formula & symmetry & case & functional & remark & result \\
\hline
AuMnAl & Imma & paired Al-on-Mn and Mn-on-Al antisites, charge: 0 & ML-r2SCAN & - & formation energy of a close antisite pair 0.3 eV \\
ScCu3 & Pm-3m & (110) surface & ML-r2SCAN & - & E_surf 1.5 J/m² \\
crystalline Ag3Re on ZrO2 & - & - & ML-r2SCAN & a learned potential made the glass; this method failed a lab check & effective metal work function 4.1 eV \\
PbB4O8(20-1) surface & C2/m & - & ML-r2SCAN & - & ionization energy 8.2 eV \\
BaCoZn(103) surface & Imma & - & ML-r2SCAN & - & work function 2.4 eV \\
ThTeS & P-62m & V(Th) & ML-HSE06 & further charges may be stable & (0/1-) thermodynamic transition level above the valence band edge 0.1 eV \\
Sc4In7S6 & Pbca & - & ML-r2SCAN+rVV10 & - & predicted band gap Eg 0.0 eV \\
cesium monosilicide & R-3m & - & ML-HSE06 with spin-orbit coupling where it matters, averaged at 300 K, over all directions & - & average hole effective mass (HSE06) 1.6 mₑ \\
amorphous gallium germanium tungsten zinc oxide (Ga0.38Ge0.25W0.23Zn0.14O1.9) & - & - & ML-r2SCAN+rVV10 & a learned potential made the glass & energy of formation -1.9 eV/atom \\
Nb3Sn on Al2O3 & - & - & ML-r2SCAN & a learned potential made the glass & unrelaxed work of separation 1.0 J/m² \\
S solute in Pd at 400 K & - & - & ML-r2SCAN & - & free energy of grain boundary segregation -1.2 eV \\
ZrO2(11-1) [P21/c] on top of AgCd2GaS4(100) [Pmn21] & - & - & ML-r2SCAN+rVV10 & this method failed a lab check & work of separation 0.7 J/m² \\
amorphous Si-Ta-O (cation ratio Si:Ta = 83:17) & - & - & ML-r2SCAN & a learned potential made the glass & predicted bandgap energy with band tails included 4.4 eV \\
Bi2O3(010) [P21/c] on top of MgO(100) [Fm-3m], coincidence cell 2 & - & - & ML-r2SCAN+rVV10 & this method failed a lab check & work of separation 0.4 J/m² \\
1L α-In2Se3 (octahedral In down) supported on Pd(100) & - & - & ML-r2SCAN+rVV10 with HSE06 band edges & this method failed a lab check & electron injection barrier -0.2 eV \\
GaSb(100)–ScB2 interface & - & - & ML-r2SCAN with HSE06 band edges & this method failed a lab check & electron injection barrier 0.3 eV \\
CuBS2(101) [I-42d]/BaO2(001) [I4/mmm] heterostructure & - & - & ML-r2SCAN+rVV10 with HSE06 band edges & - & valence band offset Ev(film) − Ev(substrate) 0.9 eV \\
amorphous Si23.9Ba20.3O31.2N24.6 & - & - & ML-r2SCAN+rVV10 & a learned potential made the glass & E-modulus 68 GPa \\
amorphous Te-S-Bi-As (27 at.% S, 10 at.% Bi and 7 at.% As, balance Te) & - & - & ML-r2SCAN & a learned potential made the glass & static relative permittivity 29 \\
nitrogen & Fd-3m & H(i) & ML-HSE06 & further charges may be stable & (1+/0) thermodynamic transition level above the valence band edge 3.8 eV \\
H-terminated diamond(111)–Pt interface & - & - & ML-r2SCAN & - & interfacial energy σ 0.7 J/m² \\
amorphous In45Ga32Sn13Zn10 oxide & - & - & ML-r2SCAN+rVV10 & a learned potential made the glass & ρ 6.3 g/cc \\
C28H22N4 & P-1 & - & ML-r2SCAN+rVV10 & - & effective mass (holes) 5 mₑ \\
I4/mmm Rb2HgO2(101) on P63/mmc Li3P(0001) & - & - & ML-r2SCAN+rVV10 with HSE06 band edges & - & valence band offset Ev(film) − Ev(substrate) -2.6 eV \\